Compound  Symmetry  Case  Method  Result
GdCu2In  Pmma, #51  (001) face  ML-BEEF-vdW, on RPBE's structures  adsorption energy of H by BEEF-vdW -0.21 eV
Cu3Be2B3Te8  P-4, #81  (210) face  an ML model of the study of adsorption in HSE06+D4 (starting from r2SCAN's structures)  adsorption energy of OH by HSE06+D4 -0.58 eV